Crystal  Symmetry  Theory  Spin polarization P of the electric current [%]
HfNi2Cu  Pmm2  ML-r2SCAN  2
MnP8  I4/mcm  ML-r2SCAN  -34
SrCo2Ga  P2/m  ML-r2SCAN  44
Zr3Co3Ag6Pd4Rh2  Cm  ML-r2SCAN  27
Ni3Ge2  P-6m2  ML-r2SCAN  18
CuBeBi4Se8  P63/mcm  ML-r2SCAN  -12
AlCoGeIr3Pd  F-43m  ML-r2SCAN  39
Nb5GaFe3Rh5  Cmme  ML-r2SCAN  1